Surrogate-model predictions

ML-r²SCAN+rVV10 run on Pt3Sn(111) on GaPO4(01−12) (berlinite structure) (remark: this method failed a lab check: a work of adhesion's change between two substrates) finished: reversible work per unit area to separate the interface into two free surfaces = 0.89 J m-2
ML-r²SCAN+rVV10 run on LuRh₂(111)/Ac(111) interface finished: work per unit area to separate the interface into two free surfaces = 3.5 J m-2
ML-r²SCAN+rVV10 run on SrMg(111)/MgAu(100) interface finished: work per unit area to separate the interface into two free surfaces = 2.33 J m-2
ML-r²SCAN+rVV10 run on P4/mmm CoPt(001) on Pm-3m LaMg(110) finished: work per unit area to separate the interface into two free surfaces = 3.79 J m-2